* K2InI3 (space group Immm): ML-r2SCAN+rVV10 estimated direct gap Eg^dir 2.92 eV
* tetragonal Ca2RuGaN (space group P4/mmm): ML-r²SCAN ρλ figure of merit along the worst transport axis 19.9 ×10⁻¹⁶ Ω m²